Within ML-r²SCAN+rVV10, P-6m2 WC(10-11) on Cmcm NiB(010), fit 2 (remark: this method failed a lab check) is found to have a work of separation of 3.70 J/m².